Estimated by a model fitted to DFT

{"compound": "Pm-3n Nb3Ge (100)/Pm-3m TiTc (110)", "method": "surrogate r2SCAN+rVV10", "work of interfacial separation [J/m²]": 4.3}
{"compound": "P6/mmm LaGa2(10-11) on P-3m1 SiTe2(0001)", "method": "surrogate r2SCAN+rVV10", "work of interfacial separation [J/m²]": 1.3}
{"compound": "F-43m ZnS (111)B/Pnma YCuS2 (001)", "method": "surrogate r2SCAN+rVV10", "work of interfacial separation [J/m²]": 0.6}
{"compound": "R-3 MgPdF6 (0001)/R-3m RbTbSe2 (10-14)", "method": "surrogate r2SCAN+rVV10", "work of interfacial separation [J/m²]": 1.3}
{"compound": "P-3m1 MgBr2 (0001)/Pn-3m Ag2O (110)", "method": "surrogate r2SCAN+rVV10", "work of interfacial separation [J/m²]": 0.4}
{"compound": "Pm-3m ZrRh3 (100)/P-3m1 Pr2O2S (01-11)", "method": "surrogate r2SCAN+rVV10", "remark": "this method failed a lab check: work of separation", "work of interfacial separation [J/m²]": 1.9}
{"compound": "film of Li (110) on Zr-terminated orthorhombic perovskite-structured SrZrO3 (101)", "method": "surrogate r2SCAN+rVV10", "remark": "this method failed a lab check: a work of adhesion's change between two substrates", "work of separation (WoS) [J/m²]": 1.1}
{"compound": "film of Ru (0001) on Al-terminated 211 MAX-structured V2AlC (0001)", "method": "surrogate r2SCAN+rVV10", "remark": "this method has passed no lab check, and failed one on pairs that react", "work of separation (WoS) [J/m²]": 4.8}
{"compound": "film of Ca (001) on ilmenite-structured MgTiO3 (0001)", "method": "surrogate r2SCAN+rVV10", "remark": "this method failed a lab check: a work of adhesion's change between two substrates", "work of separation (WoS) [J/m²]": 1.6}
{"compound": "P4/nmm BaHBr(001) on Fm-3m KBr(110)", "method": "surrogate r2SCAN+rVV10", "work of interfacial separation [J/m²]": 0.3}
{"compound": "Fm-3m TaN (100)/Pnma BaCu2Se2 (001)", "method": "surrogate r2SCAN+rVV10", "remark": "this method failed a lab check: work of separation", "work of interfacial separation [J/m²]": 1.8}
{"compound": "film of V (110) on anti-CdI2-structured Ta2C (01−11)", "method": "surrogate r2SCAN+rVV10", "remark": "this method has passed no lab check, and failed one on pairs that react", "work of separation (WoS) [J/m²]": 4.8}
{"compound": "P-3m1 PtS2(0001) on Fm-3m NaF(100)", "method": "surrogate r2SCAN+rVV10", "work of interfacial separation [J/m²]": 0.3}
{"compound": "Pm-3m TiIr3 (100)/Pmmn RuB2 (110)", "method": "surrogate r2SCAN+rVV10", "work of interfacial separation [J/m²]": 5.3}
{"compound": "P-43m Cu3VSe4(110) on Fd-3m Si(100)", "method": "surrogate r2SCAN+rVV10", "work of interfacial separation [J/m²]": 1.1}
{"compound": "R-3m NaErS2(10-11) on P63/mmc InSe(0001)", "method": "surrogate r2SCAN+rVV10", "work of interfacial separation [J/m²]": 0.3}